Output of a DFT surrogate for known or invented materials:

Calculations on SrCoIrB2 (space group I-4m2) with ML-r2SCAN meta-GGA yield an interband ε2 (3 eV) of 7.54. Calculations on CaIn8Ge4 (space group I4/mmm) with ML-r2SCAN meta-GGA yield an interband ε2 (3 eV) of 11.1. Calculations on Ba2FeWSe6 (space group Fm-3m) with ML-r2SCAN+U yield an interband ε2 (3 eV) of 8.5. Calculations on Pt7Te6 (space group R-3m) with ML-r2SCAN meta-GGA yield an interband ε2 (3 eV) of 10.8. With ML-r2SCAN meta-GGA, we obtain for Sn2Cr2Ru (space group P4/mnc) an interband ε2 (3 eV) of 17.5. With ML-r2SCAN meta-GGA, we obtain for Ca3Co4SnPd3 (space group Immm) an interband ε2 (3 eV) of 10.2. With ML-r2SCAN meta-GGA, we obtain for CeZn3In2Ga9 (space group P-6) an interband ε2 (3 eV) of 13.3. With ML-r2SCAN meta-GGA, we obtain for Pd6CuAl2 (space group Fmmm) an interband ε2 (3 eV) of 8.9. With ML-r2SCAN meta-GGA, we obtain for Nb2ZrS (space group Cmcm) an interband ε2 (3 eV) of 17.1. With ML-r2SCAN meta-GGA, we obtain for MgNiAu (space group Pmma) an interband ε2 (3 eV) of 10.9. With ML-r2SCAN meta-GGA, we obtain for LaMg2 (space group Fd-3m) an interband ε2 (3 eV) of 7.35. With ML-r2SCAN meta-GGA, we obtain for Ru3Ni (space group Fm-3m) an interband ε2 (3 eV) of 21.7. Calculations on HfTa3CoNi (space group Fmm2) with ML-r2SCAN meta-GGA yield an interband ε2 (3 eV) of 17.0. With ML-r2SCAN meta-GGA, we obtain for Zr2BiP (space group P63/mmc) an interband ε2 (3 eV) of 16.0. Calculations on NdCo2Ga3 (space group Cmcm) with ML-r2SCAN meta-GGA yield an interband ε2 (3 eV) of 13.2. With ML-r2SCAN meta-GGA, we obtain for BaLaAuGe3 (space group Fmmm) an interband ε2 (3 eV) of 14.0. Calculations on LaAl2In2Ga2Pd (space group P4/mmm) with ML-r2SCAN meta-GGA yield an interband ε2 (3 eV) of 17.7. Calculations on Sr6Bi2Sb3Pd18Se (space group C2/m) with ML-r2SCAN+rVV10 yield an interband ε2 (3 eV) of 9.2. With ML-r2SCAN meta-GGA, we obtain for Ni2CoSe4 (space group Imma) an interband ε2 (3 eV) of 10.3. Calculations on Nb2NiC2SeS (space group Pmmn) with ML-r2SCAN+rVV10 yield an interband ε2 (3 eV) of 11.3. Calculations on CoRhNb6 (space group P4/mmm) with ML-r2SCAN meta-GGA yield an interband ε2 (3 eV) of 19.4. Calculations on Y2GaSi6Ni6 (space group P31m) with ML-r2SCAN meta-GGA yield an interband ε2 (3 eV) of 13.8. With ML-r2SCAN meta-GGA, we obtain for La5PtGa2 (space group Pbam) an interband ε2 (3 eV) of 8.1. With ML-r2SCAN meta-GGA, we obtain for NAl6Si2 (space group P3) an interband ε2 (3 eV) of 21.9.